Estimates, from a fitted model

# ML-estimated Debye temperature Θ_D [K]; ML-estimated enthalpy of formation from the elements [eV/atom]; ML-estimated thermal conductivity k [W m⁻¹ K⁻¹]; ML-estimated highest phonon frequency [cm⁻¹]; ML-estimated mean atomic volume [Å³]
LiCoAs | 320 -0.49 10.3 365 14.14
Ni0.34Au0.66 | 220 0.03 101 201 14.84
EuAlGe (P-6m2, no. 187) | 280 -0.67 3.69 314 24.1
LuH12CO11 | 350 -1.38 1.21 3704 9.13
Co3CGa | 460 -0.10 12.2 689 10.44
W2NiAl4Ge2 | 370 -0.28 8.3 416 14.87
Dy2Mg4Zr3Mn6 | 290 -0.13 4.89 296 19.52
Be2Cr | 850 -0.25 30.4 642 9.19
PrAl2Ir5 | 270 -0.68 12.2 350 15.92
La3Co4Zn4 | 230 -0.22 8.0 236 18.91
CoGeO | 480 -0.93 6.6 551 11.99
KHoNiH6 | 350 -0.40 3.88 1784 10.75
HfZrMo (Im-3m, no. 229) | 210 -0.14 19.2 225 20.2
GdBaRbTe3 | 150 -1.70 0.98 151 39.0
SVP | 570 -0.85 6.2 483 14.47
Al2Mo3Ir (P4132, no. 213) | 380 -0.39 14.6 391 14.86
NbTaTiSb | 280 -0.39 13.9 263 18.27
FIn | 190 -1.80 3.81 273 20.0
Sr2CuTe0.27W0.73O6 | 370 -2.42 2.27 846 12.44
Mo6Ni6O | 460 -0.23 10.3 391 12.64
Ca3Mo2(GeO4)3 | 500 -2.48 4.41 804 12.24
YFe2B2C | 550 -0.45 16.4 940 10.98
KBa2Se3 | 180 -1.94 1.70 167 35.0
YOsGe3 | 290 -0.52 11.5 288 18.54
YMg2Ga9 | 290 -0.29 22.5 268 18.73
Al1.01Fe0.2475Co0.2475Ni0.495 | 560 -0.54 31.6 384 12.11
Ir2MoSe6 | 260 -0.49 5.1 301 19.24
Sc4Cl2O5 | 480 -3.58 6.3 689 14.96
FeSeF7 | 230 -1.99 1.68 714 14.52
SrBi2As2 | 150 -0.50 4.71 181 29.2
ScTaMnNbV | 310 -0.09 9.6 325 16.96